Approximate values: calculated results with some random noise added.

Approximate HSE predicts the energy change on moving the impurity from bulk silicon to the interface for Mg substituting for Ge or Si at the Ge/Si(110) heterointerface (1.59×10¹⁴ per cm²) to be -1.05 eV.
According to approximate r²SCAN, the energy change on moving the impurity from bulk silicon to the interface for aluminum occupying Ge or Si lattice sites at the interface of Si0.5Ge0.5 on (111)-oriented silicon (1.95×10¹⁴ per cm²) (remark: the alloy is an ordered stand-in) equals about -0.30 eV.
For the energy change on moving the impurity from bulk silicon to the interface of H_i at the Ge/Si(111) heterointerface (1.95×10¹⁴ per cm²), approximate r²SCAN yields about -0.04 eV.
Estimated interfacial segregation energy relative to bulk GaAs for substitutional Ge on the Ga or In site at the In0.5Ga0.5P/GaAs(001) heterointerface (1.56×10¹⁴ per cm²) (approximate HSE): 0.02 eV.
Approximate r²SCAN predicts the energy change on moving the impurity from bulk silicon to the interface for sulfur occupying Ge or Si lattice sites at the interface of Si0.5Ge0.5 on (110)-oriented silicon (1.19×10¹⁴ per cm²) (remark: the alloy is an ordered stand-in) to be about -0.04 eV.
Turning to substitutional C on the Ge site at the GaAs/Ge(110) interface (0.73×10¹⁴ per cm²), the approximate r²SCAN energy change on moving the impurity from bulk germanium to the interface amounts to -0.22 eV.
The interfacial segregation energy relative to bulk Si0.5Ge0.5 obtained with approximate r²SCAN for H in an interfacial interstitial site of the Si0.5Ge0.5/Si(001) heterostructure (0.84×10¹⁴ per cm²) (remark: the alloy is an ordered stand-in) is about -0.17 eV.
